{"compound": "junction between ZnSe and Ga₀.₆₂₅Al₀.₃₇₅P on a (001) GaAs substrate", "method": "ML-HSE06+SOC", "remark": "this method failed a lab check", "valence-band edge of the first layer above that of the second layer [eV]": -0.39}
{"compound": "K₃SiTe₃", "space_group": "P3̄1m", "method": "ML-DD-r2SCANH with spin-orbit coupling", "predicted band gap [eV]": 3.17}